Surrogate-model predictions for known or invented materials.

Calculations on KNa5H6 (C2/m) with ML-r2SCAN+SOC yield a linear-in-k valence-band spin-splitting parameter of 0.0000 eV Å.
With ML-r2SCAN+SOC, we obtain for K$_{6}$Rb$_{2}$S$_{9}$Sc$_{2}$Zr (Cmcm) a linear-in-k valence-band spin-splitting parameter of 0.0000 eV Å.
With ML-r2SCAN+SOC, we obtain for F$_{12}$Na$_{2}$Sr$_{5}$ (C2/m) a linear-in-k valence-band spin-splitting parameter of 0.0000 eV Å.
Calculations on TlYGeCl6 (P312) with ML-r2SCAN+SOC yield a linear-in-k valence-band spin-splitting parameter of 0.0650 eV Å.
Calculations on HfO$_{3}$Rb$_{2}$ (P6$_{3}$/mcm) with ML-r2SCAN+SOC yield a linear-in-k valence-band spin-splitting parameter of 0.0000 eV Å.
Calculations on Cl$_{6}$RbScTl$_{2}$ (P2$_{1}$/c) with ML-r2SCAN+SOC yield a linear-in-k valence-band spin-splitting parameter of 0.0000 eV Å.
Calculations on Br$_{8}$Gd$_{7}$Mo$_{7}$O$_{32}$WY (P$\bar{1}$) with ML-r2SCAN+SOC yield a linear-in-k valence-band spin-splitting parameter of 0.0000 eV Å.
With ML-r2SCAN+SOC, we obtain for KLiO$_{3}$Pd (P2$_{1}$/m) a linear-in-k valence-band spin-splitting parameter of 0.0000 eV Å.
With ML-r2SCAN+SOC, we obtain for N$_{4}$Si$_{2}$Zr (P$\bar{3}$m1) a linear-in-k valence-band spin-splitting parameter of 0.0000 eV Å.
With ML-r2SCAN+SOC, we obtain for AgO$_{2}$ (C2/c) a linear-in-k valence-band spin-splitting parameter of 0.0000 eV Å.
Calculations on NaBH4 (Pnma) with ML-r2SCAN+SOC yield a linear-in-k valence-band spin-splitting parameter of 0.0000 eV Å.
Calculations on Mg$_{2}$SiTe$_{4}$ (Pnma) with ML-r2SCAN+SOC yield a linear-in-k valence-band spin-splitting parameter of 0.0000 eV Å.
Calculations on O$_{5}$TiY$_{2}$ (C2/c) with ML-r2SCAN+SOC yield a linear-in-k valence-band spin-splitting parameter of 0.0000 eV Å.
Calculations on Cl$_{3}$In (Pnma) with ML-r2SCAN+SOC yield a linear-in-k valence-band spin-splitting parameter of 0.0000 eV Å.
Calculations on Cu$_{2}$Sn$_{2}$SrTe$_{4}$ (Cm) with ML-r2SCAN+SOC yield a linear-in-k valence-band spin-splitting parameter of 0.6714 eV Å.
Calculations on HfO$_{6}$P$_{3}$ (R$\bar{3}$) with ML-r2SCAN+SOC yield a linear-in-k valence-band spin-splitting parameter of 0.0000 eV Å.
Calculations on ClH$_{11}$O$_{4}$Te$_{10}$ (P$\bar{1}$) with ML-r2SCAN+SOC yield a linear-in-k valence-band spin-splitting parameter of 0.0000 eV Å.
Calculations on F$_{4}$PoSeTl$_{2}$ (Cmcm) with ML-r2SCAN+SOC yield a linear-in-k valence-band spin-splitting parameter of 0.0000 eV Å.
With ML-r2SCAN+SOC, we obtain for NaYCO4 (P4/nmm) a linear-in-k valence-band spin-splitting parameter of 0.0000 eV Å.
Calculations on AgK$_{2}$PSe$_{4}$ (I$\bar{4}$) with ML-r2SCAN+SOC yield a linear-in-k valence-band spin-splitting parameter of 0.1256 eV Å.
Calculations on C$_{8}$H$_{8}$O$_{14}$P$_{2}$Ti$_{4}$ (P2$_{1}$/c) with ML-r2SCAN+SOC yield a linear-in-k valence-band spin-splitting parameter of 0.0000 eV Å.
Calculations on Ba$_{3}$CaGe$_{2}$O$_{8}$ (P$\bar{3}$m1) with ML-r2SCAN+SOC yield a linear-in-k valence-band spin-splitting parameter of 0.0000 eV Å.
Calculations on Rb3AgSi4 (Pmmn) with ML-r2SCAN+SOC yield a linear-in-k valence-band spin-splitting parameter of 0.0000 eV Å.
Calculations on PPaSe$_{4}$ (C2/m) with ML-r2SCAN+SOC yield a linear-in-k valence-band spin-splitting parameter of 0.0000 eV Å.